Properties predicted by machine learning for known or invented materials.

When Fm-3m Na2Se(110) on Pnma BaCO3(101), fit 2 is calculated with ML-r2SCAN+rVV10 with HSE06 band edges, the VBO (Na2Se − BaCO3) is 2.05 eV.

When C18H15Cl2F3O2 (space group P-1) is calculated with ML-r2SCAN+rVV10, the m_h* is 12.0 m_0.

We ran an ML model of a calculation of effective masses (r2SCAN on HSE06's structure, without spin-orbit coupling) on AlMgLiP2 (space group P-4m2) and found that its avg. m_h* is 0.73 m_0.

We ran ML-r2SCAN on Ti2NbMo5 (space group I4/mmm) and found that its plasma frequency ω_p is 7.10 eV.

When MnS2F (space group C222_1) is calculated with ML-HSE06, the estimated bandgap energy is 0.05 eV.

When the (110) surface of CoK2Br4 (space group P2_1/m) (from the bulk band edges) is calculated with ML-HSE06, the E_vac − E_VBM is 6.78 eV.

When the (102) surface of Mo3Gd2Sr2Ba2O13 (space group P4/mmm) is calculated with ML-r2SCAN+U, the E_vac − E_VBM is 3.32 eV.

We ran ML-r2SCAN+rVV10 on Sr2Ca3Si2N6 (space group C2/c) and found that its shear modulus G is 52 GPa.

When LaScO3/Ba0.5Sr0.5Sn0.25Ti0.75O3 grown on SrZr0.75Sn0.25O3(001) is calculated with an ML model of a dielectric-dependent hybrid+SOC (remark: this method failed a lab check), the VBO (LaScO3 − Ba0.5Sr0.5Sn0.25Ti0.75O3) is -0.20 eV.

When gallium-site magnesium (MgGa) in Ga2Bi4O9 (space group P2_1/c) is calculated with ML-r2SCAN with HSE06 band edges (remark: further charges may be stable), the charge-state transition level (0/-1) referenced to the VBM is 0.65 eV.

When Ir4La2AsP3 (space group P3m1) is calculated with ML-r2SCAN, the shear modulus G is 71 GPa.

We ran ML-r2SCAN+rVV10 on Sc2TeS2 (space group Immm) and found that its isotopically pure average lattice thermal conductivity at 300 K (r2SCAN, BTE) is 6.7 W/mK.

When MnHo2Ba3Si2O11 (space group Pnma) is calculated with ML-r2SCAN+U (remark: without LO-TO splitting), the highest-frequency Γ mode without LO–TO splitting is 960 cm^-1.

When NiSi2 (110)/single-layer WSi2N4 is calculated with ML-r2SCAN+rVV10, the unrelaxed work of adhesion is 0.34 J/m2.

When HfW2 on Ge(110) is calculated with ML-r2SCAN with HSE06 band edges (remark: this method failed a lab check), the n-SBH is 0.47 eV.

We ran ML-r2SCAN+rVV10 on Ag (111)/single-layer MoTe2 and found that its unrelaxed work of adhesion is 0.78 J/m2.